Properties predicted by machine learning (not simulated directly).

ML-r2SCAN+rVV10 with HSE06 band edges gives orthorhombic Ni3B(011) on top of tetragonal BaSrTi2O6(100) [perovskite (110)] (remark: this method failed a lab check) an electron injection barrier of 0.19 eV. ML-r2SCAN+rVV10 with HSE06 band edges gives Pnma Ni3B(011) on F-43m BAs(110) (remark: this method failed a lab check) an electron injection barrier of 1.37 eV. ML-r2SCAN+rVV10 with HSE06 band edges gives hexagonal WN(10-10) on top of rhombohedral MgPSe3(0001) (remark: this method failed a lab check) an electron injection barrier of 1.39 eV. ML-r2SCAN+rVV10 with HSE06 band edges predicts that cubic ScAl3(100) on top of trigonal Pr2O2S(0001), coincidence cell 4 (remark: this method failed a lab check; 4f levels left out) has an electron injection barrier of 0.71 eV.